Estimates, from a fitted model

Table. ML-estimated optical dielectric constant.
NiN3 6.5
Yb₂Zr₂S₇ 7.6
KGdSe₃.₉₂S₀.₀₈ 7.5
magnesium germanium phosphide 8.2
Hf0.1Zr0.9NCl 5.2
Sn₀.₅₄TePb₀.₄₆ 40.3
potassium calcium fluoride 1.93
SrFe₂B₂O₇ 3.75
OSe 4.50
SrNd₂O₄ 4.17
Al₀.₂₃In₀.₀₁₂Fe₀.₀₀₈Ga₀.₇₅N 4.86
Eu₇N₃Cl₆O₁₃ 3.72
Sn2Sb2Te4S 33.1
SnSb₂O₆ 4.67
CuSb2F12 2.05
Li4Sr3Si2As6 8.2